Output of a DFT surrogate for real and hypothetical materials.

ML-r²SCAN+rVV10 on a learned potential's paths run on CdBeSe2 (R3m), Be migration by the interstitial mechanism, charge: 2, path: the easiest finished: activation energy for migration = 0.75 eV
ML-r²SCAN on a learned potential's paths run on Ti2P5O16 (P2/c), P migration by the interstitial mechanism, charge: 2, path: the easiest finished: activation energy for migration = 1.49 eV
ML-HSE06 on a learned potential's paths run on RaPb₄Se₅ (No. 71), Ra hopping between interstitial positions, ion charge: 2, path: the easiest finished: activation energy for migration = 0.60 eV
ML-r²SCAN on a learned potential's paths run on BeB₂O₄ (No. 148), Be hopping between interstitial positions, ion charge: 2, path: the easiest finished: activation energy for migration = 0.79 eV
ML-HSE06 on a learned potential's paths run on NaN·H₂O (No. 63), Na hopping between interstitial positions, ion charge: 1, path: the easiest finished: activation energy for migration = 0.31 eV
ML-r²SCAN on a learned potential's paths run on chalcopyrite MgGeAs₂, Mg vacancy hopping, ion charge: 2, path: the easiest finished: activation energy for migration = 0.68 eV
ML-HSE06 on a learned potential's paths run on Ba2MgPoO6 (Fm-3m), Ba migration by the vacancy mechanism, charge: 3, path: the easiest finished: activation energy for migration = 3.75 eV
ML-r²SCAN on a learned potential's paths run on ZnSiN₂ (No. 33), Zn hopping between interstitial positions, ion charge: 2, path: the easiest finished: activation energy for migration = 0.21 eV
ML-r²SCAN+U+rVV10 on a learned potential's paths run on TlPuCl₅ (No. 15), Cl vacancy hopping, ion charge: -1, path: the easiest finished: activation energy for migration = 0.40 eV
ML-HSE06 on a learned potential's paths run on MgZnS₂ (No. 136), Mg hopping between interstitial positions, ion charge: 2, path: the easiest finished: activation energy for migration = 0.72 eV
ML-HSE06 on a learned potential's paths run on Te₄Zr₃TiO₁₂ (No. 107), Te vacancy hopping, ion charge: 2, path: the easiest finished: activation energy for migration = 1.49 eV
ML-r²SCAN on a learned potential's paths run on NiWO₄ (No. 13), O vacancy hopping, ion charge: -2, path: the easiest finished: activation energy for migration = 1.35 eV